Estimated by a model fitted to DFT

ML-HSE06 run on β-Ga2O3, Fe in place of one Ga atom beside an Al atom occupying a Ga site (remark: shallow levels aren't counted) finished: +1/0 level relative to the VBM = 0.67 eV